Surrogate-model predictions

{"compound": "film of orthorhombic BaTiO₃ (010) on cubic RbCaF₃ (110)", "method": "estimated r2SCAN+rVV10", "interfacial work of separation [J/m2]": 1.13}